Surrogate-model predictions

We ran ML-r2SCAN+rVV10 on 1T'-MoTe2(001)/PtSn(10-10) and found that its work of separation W_sep is 0.6 J/m^2. When Pd20Te7(11-20)/TiAl(001) is calculated with ML-r2SCAN+rVV10, the work of separation W_sep is 4.3 J/m^2. When P-62m Pt2Ge(11-21) on I4/mcm Nb5Si3(101) is calculated with ML-r2SCAN+rVV10, the work of separation W_sep is 4.1 J/m^2. We ran ML-r2SCAN+rVV10 on Th(111)/Pd13Te3(111) and found that its work of separation W_sep is 4.1 J/m^2. When Fm-3m Cu(110) on Pm-3m VRh3(110) is calculated with ML-r2SCAN+rVV10, the work of separation W_sep is 4 J/m^2. When Pbcn Mo2C(101) on I4/mcm Mo5Si3(110) is calculated with ML-r2SCAN+rVV10, the work of separation W_sep is 4.2 J/m^2. We ran ML-r2SCAN+rVV10 on Fm-3m MgSe(100) on Fd-3m Ge(110) and found that its work of separation W_sep is 0.6 J/m^2. When Cu3Au(111) on a ZnF2(110) (rutile structure) substrate is calculated with ML-r2SCAN+rVV10 (remark: this method failed a lab check: a work of adhesion's change between two substrates), the work of separation W_sep is 0.7 J/m^2. When P4/mmm TiAl(001) on Pa-3 MgTe2(100) is calculated with ML-r2SCAN+rVV10 (remark: this method failed a lab check: work of separation), the work of separation W_sep is 2.7 J/m^2. We ran ML-r2SCAN+rVV10 on Ce2N2Se(01-11)/NaInS2(10-14) and found that its work of separation W_sep is 1 J/m^2. When Ti2AlC(0001)/TaB2(10-11) is calculated with ML-r2SCAN+rVV10, the work of separation W_sep is 4.6 J/m^2. We ran ML-r2SCAN+rVV10 on Ni3Sn4(001)/monoclinic Ga2O3(100) (remark: this method failed a lab check: work of separation) and found that its work of separation W_sep is 0.6 J/m^2.